Surrogate-model predictions

silicon, Cu_i-Li_i complex by ML-HSE06 → binding energy of the 0 complex 0.41 eV
β-Ga2O3 (C2/m), one Cu atom in an interstitial position and one Ga atom in an interstitial position side by side by ML-predicted HSE06 → Fermi-level-dependent binding energy at the conduction band's bottom 1.17 eV
monoclinic HfO2, S_O-Y_Hf complex by ML-estimated HSE06 → E_B (neutral) 1.61 eV
zinc-blende GaP, Sn substituting for Ga next to the Ga monovacancy by estimated HSE06 → binding energy when E_F lies at the valence band's top 0.17 eV
cubic diamond (C), Be_C-Be_C complex by ML-HSE06 → fixed-charge binding energy (q = +1) 4.34 eV
ZrSiO4 (I41/amd), Mg_Si-P_Si pair by ML-HSE06 → binding energy for all-neutral constituents 5.11 eV
BN (F-43m), Sc on the B sublattice in the first coordination shell of a single F atom replacing N by ML-predicted HSE06 → reaction energy gain for F_N(-2) + Sc_B(0) → F_N–Sc_B(-2) 2.82 eV
4H-SiC, complex of a Be atom occupying a C site and substitutional P on the Si sublattice by ML-estimated HSE06 → binding energy (positive if they attract) (Be_C(0) + P_Si(+1) → Be_C–P_Si(+1)) 1.21 eV